Estimates for ideal, clean interfaces

hexagonal Ti2AlC (0001) covered by D03 LaMg3 (111) by ML-r²SCAN+rVV10 => W_sep 2.6 J/m^2
orthorhombic FeP2 (010) covered by rhombohedral Ni3C (01-12) by ML-r²SCAN+rVV10 (remark: this method failed a lab check: work of separation) => W_sep 3.5 J/m^2
cubic CuI (100) covered by tetragonal SrGa4 (103) by ML-r²SCAN+rVV10 (remark: this method failed a lab check: work of separation) => W_sep 0.7 J/m^2
orthorhombic Sr2PdO3 (001) covered by L12 Ni3Si (110) by ML-r²SCAN+rVV10 (remark: this method failed a lab check: work of separation) => W_sep 1.9 J/m^2
Cd (0001) on a SrF2 (110) substrate by ML-r²SCAN+rVV10 (remark: this method failed a lab check: a work of adhesion's change between two substrates) => W_sep 0.3 J/m^2
fcc Cu (110) covered by orthorhombic CuTe (001) by ML-r²SCAN+rVV10 => W_sep 1.2 J/m^2
Cmcm BaPdS2(110) on Pbam Ca2SnO4(010) by ML-r²SCAN+rVV10 => W_sep 1.1 J/m^2
hexagonal La (0001) covered by cubic YSb (100) by ML-r²SCAN+rVV10 => W_sep 1.6 J/m^2
Pmmn CuTe(001) on P-3m1 SrMg2N2(0001) by ML-r²SCAN+rVV10 (remark: this method failed a lab check: work of separation) => W_sep 0.6 J/m^2
chalcopyrite CuInTe2 (001) covered by cubic LaTe (100) by ML-r²SCAN+rVV10 (remark: this method failed a lab check: work of separation) => W_sep 1.2 J/m^2
cubic YN (100) covered by tetragonal WO3 (001) by ML-r²SCAN+rVV10 => W_sep 0.9 J/m^2
Pm-3m KZnF3(110) on P4mm PbTiO3(100) by ML-r²SCAN+rVV10 => W_sep 1.2 J/m^2
Ce (001) on a NiGe (210) substrate by ML-r²SCAN+rVV10 (remark: this method has passed no lab check, and failed one on pairs that react) => W_sep 3 J/m^2
P-3m1 Ta2C(0001) on Pm-3m TaIr3(100) by ML-r²SCAN+rVV10 => W_sep 7 J/m^2
P63/mmc Cd(0001) on P-3m1 Co2AlSi2(0001) by ML-r²SCAN+rVV10 => W_sep 1.3 J/m^2
cubic YB12 (111) covered by hexagonal SrPd5 (0001) by ML-r²SCAN+rVV10 => W_sep 4.6 J/m^2
orthorhombic MoGe2 (001) covered by orthorhombic YGe (010) by ML-r²SCAN+rVV10 => W_sep 2.8 J/m^2
tetragonal Nb4N5 (001) covered by body-centered cubic Li (100) by ML-r²SCAN+rVV10 => W_sep 2 J/m^2
rhombohedral perovskite LaCuO3 (01-12) covered by tetragonal TiAl (001) by ML-r²SCAN+rVV10 => W_sep 9.4 J/m^2
tetragonal Mo5Si3 (110) covered by body-centered cubic V (100) by ML-r²SCAN+rVV10 => W_sep 4.4 J/m^2
tetragonal TiAl3 (112) covered by cubic Laves phase YRh2 (110) by ML-r²SCAN+rVV10 => W_sep 3.9 J/m^2
orthorhombic AlInN2 (010) [wurtzite (10-10)] covered by orthorhombic PdSi (101) by ML-r²SCAN+rVV10 (remark: this method failed a lab check: work of separation) => W_sep 2.3 J/m^2
orthorhombic Rb2Se3 (010) covered by cubic Pd3Sn (100) by ML-r²SCAN+rVV10 (remark: this method failed a lab check: work of separation) => W_sep 1.4 J/m^2
CaFe2O4-type SrY2O4 (100) covered by cubic SrMg (110) by ML-r²SCAN+rVV10 (remark: this method failed a lab check: work of separation) => W_sep 1.1 J/m^2
TiSi2 (111) [Fddd] covered by tetragonal TiAl3 (101) by ML-r²SCAN+rVV10 => W_sep 3.1 J/m^2
hexagonal AlN (10-10) covered by orthorhombic Nb2C (201) by ML-r²SCAN+rVV10 (remark: this method failed a lab check: work of separation) => W_sep 2.7 J/m^2
TiN (001) on a NaTaO3 (010) substrate by ML-r²SCAN+rVV10 (remark: this method failed a lab check: a work of adhesion's change between two substrates) => W_sep 1.1 J/m^2
orthorhombic GeAsSe (001) covered by cubic Cs2SnCl6 (100) by ML-r²SCAN+rVV10 => W_sep 0.2 J/m^2
body-centered cubic W (110) covered by C15 PrPt2 (110) by ML-r²SCAN+rVV10 => W_sep 4.1 J/m^2
cubic KCl (100) covered by cubic CoSi2 (111) by ML-r²SCAN+rVV10 (remark: this method failed a lab check: work of separation) => W_sep 0.4 J/m^2
cubic MgS (100) covered by β-Zr2N2S (0001) by ML-r²SCAN+rVV10 => W_sep 0.5 J/m^2
cubic YPt3 (110) covered by orthorhombic PtSi (101) by ML-r²SCAN+rVV10 => W_sep 4 J/m^2